Estimates, from a fitted model

For each compound: ML-estimated lattice constant c [Å]; ML-estimated total thermal conductivity [W/(m K)]; ML-estimated highest phonon frequency [cm-1]; ML-estimated Debye temperature [K]; ML-estimated Young's modulus [gigapascals]
P4/mmm Sr₃BN₃: 9.05 3.52 1700 297 62
P-62m Ce6As2Mo: 6.30 1.41 200 189 70
I41/amd NaBrO4: 11.44 2.28 920 272 31
R3̄ Mn₀.₈Co₂.₂TeO₆: 12.99 3.90 710 455 160
barium iron vanadium oxide (BaFe₂V₂O₈) (I4₁/acd): 17.57 2.46 910 389 110
praseodymium(III) hydride (P3̄c1): 6.91 4.53 1500 391 110
P63/mmc Y0.71La0.29: 14.04 9.5 150 197 49
R3̄ SbAuO₃: 15.81 5.3 720 275 90